Estimates, from a fitted model

# ML-estimated band-gap energy [eV]; ML-estimated Debye θ [K]; ML-estimated average volume per atom [Å³ per atom]
HfAs2O7 | 5.23, 398, 14.56
NaSi0.01Sn0.99P | 0.98, 276, 25.6
LiAgIn2SiS6 | 2.83, 248, 22.4
Mo0.6W0.4S2 | 2.00, 287, 17.78
Ni0.72Fe0.28O | 2.94, 539, 9.51
RbSnBr3 (P21/m) | 2.58, 130, 35.9
K2ZnTe1.8Se0.2 | 2.79, 165, 35.1
Sb4Mo2PtS4O10 | 1.79, 236, 17.94